Machine-learning estimates, not calculations

estimated r2SCAN+rVV10 gives cubic ZrB₁₂(100) on rhombohedral Sb(0001) a work of interfacial separation of 1.1 J/m^2.

estimated r2SCAN+rVV10 predicts that YSi(010) with a Cu(111) overlayer (remark: this method has passed no lab check, and failed one on pairs that react) has a work of separation (WoS) of 2.33 J/m^2.

estimated r2SCAN+rVV10 predicts that fluorite-type NiSi₂(110) on rhombohedral MgTiO₃(01-12) (remark: this method failed a lab check: work of separation) has a work of interfacial separation of 1.03 J/m^2.

estimated r2SCAN+rVV10 predicts that tetragonal WB(001) on PbFCl-type BaHBr(001) (remark: this method failed a lab check: work of separation) has a work of interfacial separation of 0.61 J/m^2.

estimated r2SCAN+rVV10 gives bcc Na(110) on cubic TmAu(111) a work of interfacial separation of 1.11 J/m^2.

estimated r2SCAN+rVV10 predicts that PbWO₄(001) with a Ca(001) overlayer (remark: this method failed a lab check: a work of adhesion's change between two substrates) has a work of separation (WoS) of 1.47 J/m^2.

estimated r2SCAN+rVV10 gives tetragonal Ta₂Si(101) on cubic SrHg(100) a work of interfacial separation of 2.12 J/m^2.

estimated r2SCAN+rVV10 predicts that P63/mmc Re(0001) on Im-3m V(110) has a work of interfacial separation of 6.46 J/m^2.